Compound, Space group, Case, Theory, Median heat-carrier speed [km/s]
MgSeO4, Cmcm, at 300 K, ML-r2SCAN, 3.10